crystal; space group; case; method; remark; (0/1+) thermodynamic transition level above the valence band edge [eV]
rhombohedral KTa(BO3)2; #148; O-site C; ML-r2SCAN with HSE06 band edges; further charges may be stable; 3.18
monoclinic Li2PbZnO4; #10; Li-site Sr; ML-r2SCAN with HSE06 band edges; further charges may be stable; 2.30
tetragonal Cu6NbVTe8; #111; Te-site Cl; ML-r2SCAN+rVV10 with HSE06 band edges; further charges may be stable; 0.49
rhombohedral Sc3GaO6; #148; Sc-site Al; ML-r2SCAN with HSE06 band edges; further charges may be stable; 0.76
orthorhombic CsNaCdTe2; #66; Te on the Cs site; ML-r2SCAN with HSE06 band edges; further charges may be stable; 0.81
monoclinic Ca6Sb2AsP; #14; Ca-site Li; ML-r2SCAN+rVV10 with HSE06 band edges; further charges may be stable; 0.10
trigonal SrCd2O3; #164; O-site S; ML-HSE06; further charges may be stable; 0.51
monoclinic ErMoO4Br; #12; Br on the O site; ML-HSE06; "further charges may be stable; 4f levels left out"; 1.51